ML estimates for possibly hypothetical materials (not first-principles results)

ML-r2SCAN+rVV10 with HSE06 band edges predicts that a P atom occupying an As lattice site (PAs) in Sr3As4 in #43 (in the growth that favours it most) (remark: further charges may be stable) has a defect formation energy at mid-gap of 0.11 eV.

ML-r2SCAN with HSE06 band edges predicts that a N atom occupying an O lattice site (NO) in Be3As2O8 in #14 (in the growth that favours it most) (remark: further charges may be stable) has a defect formation energy at mid-gap of 4.00 eV.

ML-r2SCAN with HSE06 band edges predicts that a Li atom occupying a Be lattice site (LiBe) in Be2NH in #2 (in the growth that favours it most) (remark: further charges may be stable) has a defect formation energy at mid-gap of 1.13 eV.

ML-r2SCAN with HSE06 band edges predicts that a Se atom occupying an O lattice site (SeO) in Ta2O5 in #15 (in the growth that favours it most) (remark: further charges may be stable) has a defect formation energy at mid-gap of 1.21 eV.

ML-r2SCAN with HSE06 band edges predicts that a Mg atom occupying a Sc lattice site (MgSc) in ScN in #186 (in the growth that favours it most) (remark: further charges may be stable) has a defect formation energy at mid-gap of 0.30 eV.

ML-r2SCAN with HSE06 band edges gives interstitial S (S_i) in ZnSrTeS in #164 (in the growth that favours it most) (remark: further charges may be stable) a defect formation energy at mid-gap of 1.44 eV.

an ML model of the study of a defect (r2SCAN, against HSE06's band edges, with one trapped carrier's self-interaction removed) predicts that Be on Al's site in Al3Tl5Ga2O10 in P4122 (remark: further charges may be stable) has a defect formation energy (DFE) with EF at the center of the band gap, under defect-favoring growth conditions of 0.69 eV.

ML-r2SCAN+rVV10 with HSE06 band edges predicts that Co on W's site in WMoTe2Se2 in P-6m2 (in the growth that favours it most) (remark: further charges may be stable) has a defect formation energy at mid-gap of 2.12 eV.

ML-r2SCAN with HSE06 band edges predicts that an O atom occupying a S lattice site (OS) in beta-LaS2 (in the growth that favours it most) (remark: further charges may be stable) has a defect formation energy at mid-gap of 1.34 eV.

ML-r2SCAN+rVV10 with HSE06 band edges predicts that a S vacancy defect (VS) in Ga2Se2S in #44 (in the growth that favours it most) (remark: further charges may be stable) has a defect formation energy at mid-gap of 1.03 eV.

ML-r2SCAN+rVV10 with HSE06 band edges predicts that F on Te's site in Cd4TeS3 in R3m (in the growth that favours it most) (remark: further charges may be stable) has a defect formation energy at mid-gap of 0.44 eV.

ML-r2SCAN with HSE06 band edges predicts that interstitial Te (Te_i) in TeO3 in #2 (in the growth that favours it most) (remark: further charges may be stable) has a defect formation energy at mid-gap of 1.08 eV.

ML-r2SCAN+rVV10 with HSE06 band edges predicts that In on the P site (InP) in In2Sr3P4 in #58 (in the growth that favours it most) (remark: further charges may be stable) has a defect formation energy at mid-gap of 1.91 eV.

ML-r2SCAN with HSE06 band edges gives Na on Sr's site in Sr2Ge in Pnma (in the growth that favours it most) (remark: further charges may be stable) a defect formation energy at mid-gap of 0.26 eV.

ML-r2SCAN with HSE06 band edges predicts that a H interstitial defect (H_i) in WO3 in #2 (in the growth that favours it most) (remark: further charges may be stable) has a defect formation energy at mid-gap of -0.96 eV.

ML-r2SCAN with HSE06 band edges predicts that a H interstitial defect (H_i) in Ca7Si7Te3As9P7 in #24 (in the growth that favours it most) (remark: further charges may be stable) has a defect formation energy at mid-gap of 1.23 eV.